Estimates from a network trained on simulations for materials that may not exist

ML-r2SCAN+rVV10 run on amorphous (HfO2)0.851(La2O3)0.08(Ta2O5)0.069 (remark: a learned potential made the glass) finished: Young's modulus = 130 GPa
ML-r2SCAN+rVV10 run on amorphous (Ta2O5)0.557(Y2O3)0.183(HfO2)0.261 (remark: a learned potential made the glass) finished: Young's modulus = 104 GPa
ML-r2SCAN+rVV10 run on amorphous Sb25Se56S19 (remark: a learned potential made the glass) finished: Young's modulus = 18 GPa
ML-r2SCAN+rVV10 run on amorphous (PbO)0.888(Ga2O3)0.07(SnO2)0.043 (remark: a learned potential made the glass) finished: Young's modulus = 33 GPa
ML-r2SCAN+rVV10 run on amorphous W31S69 (remark: a learned potential made the glass) finished: Young's modulus = 46 GPa
ML-r2SCAN+rVV10 run on amorphous (SiO2)0.442(BaO)0.409(Al2O3)0.105(MgO)0.044 (remark: a learned potential made the glass) finished: Young's modulus = 58 GPa
ML-r2SCAN+rVV10 run on amorphous (HfO2)0.44(SiO2)0.408(ZrO2)0.105(Ta2O5)0.047 (remark: a learned potential made the glass) finished: Young's modulus = 97 GPa
ML-r2SCAN meta-GGA run on Zr65Ni35 glass (remark: a learned potential made the glass; the modulus is about 15% above a fully relaxed glass's) finished: Young's modulus = 75 GPa